Formula	Space group	System	Theory	Result
Ti$_{6}$MoCo(100) surface	I4/mmm	-	an ML model of the study of adsorption in HSE06 (starting from r²SCAN's structures)	Cl adsorption energy (HSE06) -2.86 eV
titanium arsenide (TiAs)	I4$_{1}$md	(103) facet	ML-RPBE	E$_{ad}$ of O using RPBE -1.44 eV